Surrogate-model predictions

monoclinic HfO2, oxygen vacancy paired with interstitial nickel
functional: ML-estimated HSE06
energy lowering upon pairing, v_O(+1) + Ni_i(0) → v_O–Ni_i(+1): 0.98 eV

β-Si3N4, Sn_Si-V_Si pair
functional: ML-HSE06
binding energy for all-neutral constituents: 0.92 eV

rutile SnO2 (P42/mnm), single Hf atom replacing Sn in the first coordination shell of Ti on the Sn sublattice
functional: ML-HSE06
binding energy (positive if they attract) (Fermi level at the conduction band's bottom): 0.14 eV

diamond cubic Si, Al substituting for Si immediately neighbouring one N atom in an interstitial position
functional: ML-HSE06
binding energy when E_F lies at mid-gap: 1.07 eV

rhombohedral LaAlO3 (R-3c), extra Co atom between lattice sites immediately neighbouring a single Fe interstitial
functional: ML-HSE06
complex binding energy with E_F at the valence band's top: -1.46 eV

α-Al2O3, 1NN complex of the Ga_Al substitutional defect with the C interstitial
functional: surrogate HSE06
binding energy of the complex formed via Ga_Al(-1) + C_i(-2) → Ga_Al–C_i(-3): 0.51 eV

zinc-blende GaP, Cl_P-Te_P complex
functional: surrogate HSE06
energy released by the reaction Cl_P(+1) + Te_P(+1) → Cl_P–Te_P(+2): -0.24 eV

bixbyite In2O3, Mg on the In sublattice and the Ag-on-In substitution side by side
functional: ML-predicted HSE06
energy gain upon Ag_In(0) + Mg_In(-1) → Ag_In–Mg_In(-1): 0.54 eV

HfZrO4 (Pc), nearest-neighbour pair of substitutional Al on the Zr site and an empty Hf lattice site, an ordered alloy
functional: ML-estimated HSE06
binding energy for Al_Zr(-1) + v_Hf(-2) → Al_Zr–v_Hf(-3): 0.49 eV

4H-SiC, H at a C site next to a N interstitial
functional: surrogate HSE06
binding energy (positive if they attract) (between neutral defects): 3.34 eV

sphalerite (ZnS), C on Zn's site next to Ga on Zn's site
functional: ML-estimated HSE06
pair binding energy at total charge +3: -0.54 eV

diamond-cubic Ge, In on the Ge site next to Zn on the Ge site
functional: ML-estimated HSE06
binding energy (positive if they attract) (Fermi level at the valence band's top): 0.06 eV